Learned estimates of DFT results

We ran ML-DFT (r2SCAN) on the (10-14) surface of RbV4S8 (R3m) and found that its r²SCAN ΔE$_{ads}$(F) is -0.27 eV.
We ran ML-DFT (r2SCAN) on orthorhombic Ac$_{2}$WO$_{5}$ (actinium tungsten oxide) (Pca2$_{1}$, no. 29) and found that its ε$_{inf}$ is 5.21.
When tetragonal Sn$_{4}$In$_{7}$Mg$_{4}$NiAs$_{16}$ (I$\bar{4}$, no. 82) is calculated with ML-hybrid DFT (HSE06), the estimated band gap E$_{g}$ is 0.16 eV.
We ran ML-DFT (r2SCAN) on tetragonal Ni$_{2}$PtCu intermetallic (I$\bar{4}$m2, no. 119) and found that its plasma frequency is 5.56 eV.
We ran ML-DFT (r2SCAN) on monoclinic ordered Na$_{1.5}$Li$_{0.5}$Mg$_{2}$GaP$_{3}$O$_{12}$ (C2, no. 5) and found that its static dielectric constant ε$_{0}$ is 9.0.
We ran ML-r²SCAN+U on Pb2PuO5 (C2/m) and found that its formation enthalpy is -1.99 eV atom⁻¹.
We ran ML-r²SCAN, with HSE06's ε∞ on SrInAsO (P63mc) and found that its static dielectric constant ε$_{0}$ is 12.9.
We ran ML-r²SCAN with HSE06 band edges on Ga on Cu's site in NaCu3S2 (I-42d) (remark: further charges may be stable) and found that its acceptor ionization energy (0/1-) is 1.68 eV.
When amorphous Th54Ta46 oxide is calculated with ML-DFT (r2SCAN) (remark: a learned potential made the glass), the static relative permittivity is 19.1.
We ran ML-DFT (r2SCAN) on monoclinic Hf$_{6}$Nb$_{3}$Pd intermetallic (P2$_{1}$/m, no. 11) and found that its formation enthalpy is -0.09 eV atom⁻¹.
We ran ML-RPBE on a (1 1 0) slab of cubic Ba$_{3}$Fe$_{3}$O$_{10}$As (P2$_{1}$3, no. 198) and found that its hydrogen adsorption energy calculated with the RPBE functional is -1.01 eV.
When β-Ga$_{2}$O$_{3}$(001) covered by strontium is calculated with ML-DFT (r2SCAN), the specific interfacial energy is -4.67 J/m².